compound, method, interface energy [J/m²]
zirconium on top of aluminum antimonide (001), ML-r2SCAN meta-GGA, -0.38